## GaNa$_{2}$SbTe$_{4}$ (space group No. 10), (001) face
ML-r2SCAN+rVV10 results
γ$_{surf}$: 0.37 J m-2

## ordered AgGa$_{0.5}$Al$_{0.5}$Se$_{2}$ (space group No. 82)
ML-DFT-r2SCAN results
ion-clamped dielectric constant (r²SCAN): 6.87

## film of AuAl$_{2}$ on GaN(10$\bar{1}$0)
ML-DFT-r2SCAN results
interfacial energy σ: 0.78 J m-2

## MnZrPb$_{2}$O$_{6}$ (space group No. 160), (11$\bar{2}$0) face, from the bulk band edges
ML-DFT-r2SCAN results
ionization potential: 5.38 eV